Rough figures, taken from calculations and perturbed at random

At the approximate r2SCAN level, migration of the Mn interstitial in zinc telluride (charge state +2, unpaired electrons: 5) shows an energy barrier for three-dimensional migration of 0.34 eV.
At the approximate HSE06 level, the F-H pair (F_O–H_i) in rutile stannic oxide shows a complex binding energy for F_O^+ + H_i^+ -> (F_O–H_i)^2+ (> 0 is attractive) of -0.31 eV.